Surrogate-model predictions

TlInSe2(211) [I4/mcm] with a V(100) [Im-3m] overlayer
functional: estimated r2SCAN+rVV10
remark: this method failed a lab check: work of separation
work of separation: 2.66 J/m²